Estimates for ideal, clean interfaces

compound  functional  remark  interface separation energy [J/m2]
P63/mmc Ti2AlN(10-10)/P6/mmm niobium diboride (10-11) stack  ML-predicted r²SCAN+rVV10  -  1.91
Fd-3m Ti2C(110) on Pmmm KAuO2(010)  ML-predicted r²SCAN+rVV10  this method failed a lab check: work of separation  1.67